Task: estimate the ML-r2SCAN+rVV10 result for amorphous Ge₀.₄Sb₀.₂₇Se₀.₂₃Zr₀.₁ (remark: a learned potential made the glass).
Answer: Young's modulus 46 GPa

Task: estimate the ML-r²SCAN result for Ni₁₂RhGe₃ (space group P4/mmm).
Answer: plasma frequency 2.6 eV